However they are worded, all statements below give machine-learned estimates of the named method's results, not calculations or measurements. Some random noise has been added.

In the surrogate HSE06 description of the S-Ti pair (S_As–Ti_i) in AlAs (aluminum arsenide), the association energy for neutral defects (isolated defects minus complex) is 0.4 eV.
With surrogate HSE06, the binding energy (positive if they attract) (between neutral defects) for Be substituting for Ge complexed with Sr substituting for Si in zinc-blende Si0.5Ge0.5 (an ordered alloy) is 2.1 eV.
The surrogate r²SCAN+rVV10 functional places the relaxed adhesion energy (work per area to split the interface, minimized over which surface keeps the impurity) for the Rh(001)/spinel-type ZnGa2O4(001) junction incorporating fluorine at an areal density of 10.1 nm^-2 (remark: this method failed a lab check: a work of adhesion's change between two substrates) at 0.7 J m-2.
Property: work of adhesion (energy per area to part the interface into relaxed surfaces, leaving the impurity where the energy is lower); system: anti-CdI2-type Ta2C(01-12) coated with Ce(001), with carbon at an areal density of 2.7 nm^-2 at the boundary (remark: this method has passed no lab check, and failed one on pairs that react); surrogate r²SCAN+rVV10 value: 3.5 J m-2.
Note that the surrogate HSE06 cumulative binding energy for the vacancy-dopant cluster Te3MgV in diamond cubic Si (remark: all defects neutral) is 10.1 eV.
The table lists the surrogate r²SCAN+rVV10 relaxed work of separation (cost per unit area of detaching the film, with the impurity on the more favourable face) for Ni(001) on rock salt-type MgO(001) with carbon impurities at 1.0e15 cm⁻² where the two meet (remark: this method failed a lab check: a work of adhesion's change between two substrates) as about 0.7 J m-2.
